Estimates for ideal, clean interfaces

1. orthorhombic VB (010)/rock-salt InTe (111) interface: ML-estimated r2SCAN+rVV10 work of separation (WoS) 2.5 J/m²
2. trigonal CaMg₂N₂ (0001)/tetragonal FeGa₃ (101) interface: ML-estimated r2SCAN+rVV10 work of separation (WoS) 1.4 J/m²
3. orthorhombic Pt₂Ge₃ (100)/chalcopyrite AgAlTe₂ (101) interface: ML-estimated r2SCAN+rVV10 (remark: this method failed a lab check: work of separation) work of separation (WoS) 1.3 J/m²
4. orthorhombic Sr₃GeO (010)/rhombohedral AlF₃ (011̄2) interface: ML-estimated r2SCAN+rVV10 work of separation (WoS) 1.5 J/m²
5. hexagonal YB₂ (101̄0)/rhombohedral InF₃ (101̄4) interface: ML-estimated r2SCAN+rVV10 (remark: this method failed a lab check: work of separation) work of separation (WoS) 3.9 J/m²
6. orthorhombic GaO₂H (100)/rhombohedral NaLuS₂ (101̄4) interface: ML-estimated r2SCAN+rVV10 work of separation (WoS) 0.4 J/m²
7. Tl(0001) on Ta-ended TaB2(0001) (aluminium diboride structure): ML-estimated r2SCAN+rVV10 (remark: this method has passed no lab check, and failed one on pairs that react) interfacial cleavage energy 2.2 J/m²
8. orthorhombic Pd₂B (110)/Td-WTe₂ (001) interface: ML-estimated r2SCAN+rVV10 work of separation (WoS) 1 J/m²
9. tetragonal Ti₅Si₄ (001)/cubic BaZrO₃ (100) interface: ML-estimated r2SCAN+rVV10 (remark: this method failed a lab check: work of separation) work of separation (WoS) 1.9 J/m²
10. Pnma PdSi(101) on I4/mcm TlInSe2(100): ML-estimated r2SCAN+rVV10 (remark: this method failed a lab check: work of separation) work of separation (WoS) 0.7 J/m²
11. B₂₇-TiB (101)/orthorhombic RuGa₂ (111) interface: ML-estimated r2SCAN+rVV10 (remark: this method failed a lab check: work of separation) work of separation (WoS) 3.9 J/m²
12. orthorhombic NiSi (001)/rhombohedral GaF₃ (011̄2) interface: ML-estimated r2SCAN+rVV10 (remark: this method failed a lab check: work of separation) work of separation (WoS) 1.1 J/m²
13. Pm-3m TbHg(110) on P63/mcm Ta5N6(0001): ML-estimated r2SCAN+rVV10 work of separation (WoS) 2.7 J/m²
14. orthorhombic Cu₂SnTe₃ (010)/orthorhombic Sc₂Se₃ (001) interface: ML-estimated r2SCAN+rVV10 (remark: this method failed a lab check: work of separation) work of separation (WoS) 0.3 J/m²
15. cubic Fe₃O₄ (110)/hexagonal SrP (101̄0) interface: ML-estimated r2SCAN+rVV10 (remark: this method failed a lab check: work of separation) work of separation (WoS) 2.2 J/m²
16. Fe (110) on SrSnO₃ (001): ML-estimated r2SCAN+rVV10 (remark: this method failed a lab check: a work of adhesion's change between two substrates) interfacial cleavage energy 2.5 J/m²
17. CuAu (101) on N-ended tungsten carbide-structured TaN (0001): ML-estimated r2SCAN+rVV10 (remark: this method has passed no lab check, and failed one on pairs that react) interfacial cleavage energy 2.1 J/m²
18. Pbcn V2C(110) on Fm-3m BaF2(110): ML-estimated r2SCAN+rVV10 (remark: this method failed a lab check: work of separation) work of separation (WoS) 1.3 J/m²
19. AgMg(110) on Li2SiO3(100) (lithium metasilicate structure): ML-estimated r2SCAN+rVV10 (remark: this method failed a lab check: a work of adhesion's change between two substrates) interfacial cleavage energy 0.5 J/m²
20. Pnma Sr2Si(001) on P-3m1 PtS2(0001): ML-estimated r2SCAN+rVV10 work of separation (WoS) 1.1 J/m²
21. I4/mmm In(110) on Pm-3n Mo3Si(110): ML-estimated r2SCAN+rVV10 work of separation (WoS) 3.2 J/m²
22. P-3m1 Ag2F(01-11) on Cc Cu2SiSe3(010): ML-estimated r2SCAN+rVV10 (remark: this method failed a lab check: work of separation) work of separation (WoS) 0.9 J/m²
23. Cd (0001) on LiF (001): ML-estimated r2SCAN+rVV10 (remark: this method failed a lab check: a work of adhesion's change between two substrates) interfacial cleavage energy 0.3 J/m²
24. tetragonal Ti₅Si₄ (001)/trigonal Co₂AlSi₂ (112̄0) interface: ML-estimated r2SCAN+rVV10 work of separation (WoS) 3.4 J/m²